Estimates for ideal, clean interfaces

{"compound": "hexagonal ZrB2 (0001) on a rhombohedral Ca2Pt3O8 (0001) substrate", "method": "ML-predicted r2SCAN+rVV10", "remark": "this method failed a lab check: work of separation", "interface separation energy [J m⁻²]": 7.56}
{"compound": "cubic ScPt3 (100) on a tetragonal Si3Ge (210) [diamond structure (310)] substrate", "method": "ML-predicted r2SCAN+rVV10", "remark": "this method failed a lab check: work of separation", "interface separation energy [J m⁻²]": 3.85}
{"compound": "CrB-type NiB (110) on a cubic AgBr (111) substrate", "method": "ML-predicted r2SCAN+rVV10", "remark": "this method failed a lab check: work of separation", "interface separation energy [J m⁻²]": 1.26}
{"compound": "tetragonal Nb4N5 (100) on an orthorhombic PtSi (100) substrate", "method": "ML-predicted r2SCAN+rVV10", "interface separation energy [J m⁻²]": 2.25}
{"compound": "tetragonal TaO2 (110) on a tetragonal Ta2Ni (110) substrate", "method": "ML-predicted r2SCAN+rVV10", "interface separation energy [J m⁻²]": 3.29}
{"compound": "P6222 NbGe2(10-10) on P63mc CdSe(11-20)", "method": "ML-predicted r2SCAN+rVV10", "remark": "this method failed a lab check: work of separation", "interface separation energy [J m⁻²]": 1.2}
{"compound": "tetragonal MnIr (112) on a hexagonal Be (0001) substrate", "method": "ML-predicted r2SCAN+rVV10", "interface separation energy [J m⁻²]": 3.8}
{"compound": "cubic VH2 (111) on a Mn5Si3-type Ti5Si3 (0001) substrate", "method": "ML-predicted r2SCAN+rVV10", "interface separation energy [J m⁻²]": 2.79}
{"compound": "tetragonal ZrH2 (101) on an orthorhombic Nb2B3 (010) substrate", "method": "ML-predicted r2SCAN+rVV10", "interface separation energy [J m⁻²]": 3.45}
{"compound": "cubic ZrB12 (100) on a TiO2 (112) (I41/amd) substrate", "method": "ML-predicted r2SCAN+rVV10", "remark": "this method failed a lab check: work of separation", "interface separation energy [J m⁻²]": 1.74}
{"compound": "D03 LaMg3 (110) on a tetragonal MnGa (001) substrate", "method": "ML-predicted r2SCAN+rVV10", "interface separation energy [J m⁻²]": 2.46}
{"compound": "Ta (110) deposited on Ga-terminated Ti2GaC (0001)", "method": "ML-predicted r2SCAN+rVV10", "remark": "this method has passed no lab check, and failed one on pairs that react", "work of interfacial separation per unit area [J m⁻²]": 4.26}
{"compound": "hexagonal ZnS (10-10) on a trigonal SrZn2As2 (0001) substrate", "method": "ML-predicted r2SCAN+rVV10", "interface separation energy [J m⁻²]": 0.56}
{"compound": "orthorhombic BaPd (010) on a face-centered cubic Au (100) substrate", "method": "ML-predicted r2SCAN+rVV10", "interface separation energy [J m⁻²]": 1.76}
{"compound": "Ca (001) deposited on corundum-type Al2O3 (11−20)", "method": "ML-predicted r2SCAN+rVV10", "remark": "this method failed a lab check: a work of adhesion's change between two substrates", "work of interfacial separation per unit area [J m⁻²]": 1.46}
{"compound": "B1 HoS (100) on a cubic HfRu (111) substrate", "method": "ML-predicted r2SCAN+rVV10", "interface separation energy [J m⁻²]": 2.59}
{"compound": "CuAu (101) deposited on N-terminated Ti3AlN (001)", "method": "ML-predicted r2SCAN+rVV10", "remark": "this method has passed no lab check, and failed one on pairs that react", "work of interfacial separation per unit area [J m⁻²]": 2.47}
{"compound": "Os (0001) deposited on MoN (10−11)", "method": "ML-predicted r2SCAN+rVV10", "remark": "this method has passed no lab check, and failed one on pairs that react", "work of interfacial separation per unit area [J m⁻²]": 4.61}
{"compound": "rhombohedral RbYS2 (0001) on a hexagonal CdS (10-10) substrate", "method": "ML-predicted r2SCAN+rVV10", "interface separation energy [J m⁻²]": 0.31}
{"compound": "hexagonal V2AlC (0001) on a cubic LuPd (111) substrate", "method": "ML-predicted r2SCAN+rVV10", "interface separation energy [J m⁻²]": 3.46}
{"compound": "cubic TbHg (111) on a cubic Ir (100) substrate", "method": "ML-predicted r2SCAN+rVV10", "interface separation energy [J m⁻²]": 4.45}
{"compound": "P4/nmm ZrS(001) on R-3m Sr3V2O8(01-12)", "method": "ML-predicted r2SCAN+rVV10", "remark": "this method failed a lab check: work of separation", "interface separation energy [J m⁻²]": 1.04}
{"compound": "orthorhombic YGe3 (010) on a tetragonal Ca2ZnN2 (001) substrate", "method": "ML-predicted r2SCAN+rVV10", "remark": "this method failed a lab check: work of separation", "interface separation energy [J m⁻²]": 1.29}
{"compound": "cubic MgPd (110) on a rhombohedral double perovskite Ba2BiSbO6 (10-14) substrate", "method": "ML-predicted r2SCAN+rVV10", "remark": "this method failed a lab check: work of separation", "interface separation energy [J m⁻²]": 1.49}
{"compound": "cubic Fe (110) on a cubic PtAl (110) substrate", "method": "ML-predicted r2SCAN+rVV10", "interface separation energy [J m⁻²]": 3.52}
{"compound": "tetragonal MoSi2 (110) on a cubic Ir (100) substrate", "method": "ML-predicted r2SCAN+rVV10", "interface separation energy [J m⁻²]": 5.45}
{"compound": "orthorhombic AuSn4 (010) on a rhombohedral NaLuS2 (0001) substrate", "method": "ML-predicted r2SCAN+rVV10", "remark": "this method failed a lab check: work of separation", "interface separation energy [J m⁻²]": 0.4}
{"compound": "orthorhombic FeB (001) on an orthorhombic ZrSi (001) substrate", "method": "ML-predicted r2SCAN+rVV10", "interface separation energy [J m⁻²]": 2.98}
{"compound": "tetragonal PdHg (110) on a tetragonal Nb3Si (100) substrate", "method": "ML-predicted r2SCAN+rVV10", "interface separation energy [J m⁻²]": 2.85}
{"compound": "hexagonal LaCu2 (10-11) on a rhombohedral RbTbSe2 (0001) substrate", "method": "ML-predicted r2SCAN+rVV10", "remark": "this method failed a lab check: work of separation", "interface separation energy [J m⁻²]": 0.42}
{"compound": "TiAl (101) deposited on NbC (001)", "method": "ML-predicted r2SCAN+rVV10", "remark": "this method has passed no lab check, and failed one on pairs that react", "work of interfacial separation per unit area [J m⁻²]": 2.8}
{"compound": "cubic ZrN (100) on a rhombohedral Bi (0001) substrate", "method": "ML-predicted r2SCAN+rVV10", "interface separation energy [J m⁻²]": 0.88}